Approximate values: calculated results with some random noise added.

What does approximate HSE06 give for the transition level (2-/0) above Ev of C on As's site next to O on As's site in zinc-blende AlAs (F-43m)? 2.12 eV.
The table lists the approximate r²SCAN transition level (3-/1-) above Ev for the Sn_Hf–F_i pair in monoclinic HfO2 (P21/c) (remark: Sn_Hf–F_i can rearrange into a lower defect) as about 3.5 eV.
For the Mg_Si–V_Si pair in 4H-SiC (remark: Mg_Si–v_Si(-2) can rearrange into a lower defect; Mg_Si–v_Si(-3) can rearrange into a lower defect; Mg_Si–v_Si can rearrange into a lower defect), approximate HSE06 gives the triple acceptor level (3-/2-) above Ev as 2.49 eV.
For the N_O–H_i pair in Si2N2O (Cmc21), approximate PBE0 gives the transition level (2-/0) above Ev as about 6.12 eV.
The predicted transition level (1+/3+) above Ev for W on In's site next to interstitial H in bixbyite In2O3 (Ia-3) (remark: at or just beyond a band edge in HSE06), using approximate r²SCAN, is 2.24 eV.
At the approximate PBE0 level, the double acceptor level (2-/1-) above Ev for the F_O–La_Al pair in α-Al2O3 (remark: some electrons of F_O–La_Al(-2) may be the host's own) is 7.6 eV.
Approximate r²SCAN | the Sc_Hf–Y_Hf pair in ordered Hf0.5Zr0.5O2 (Pc, long-range-ordered alloy) (remark: the host may rearrange around Sc_Hf–Y_Hf(+1)) | donor level (0/1+) above Ev | -0.19 eV
Approximate PBE0 puts the transition level (4-/3-) above Ev for the N_O–V_La pair in rhombohedral perovskite LaAlO3 at 3.0 eV.
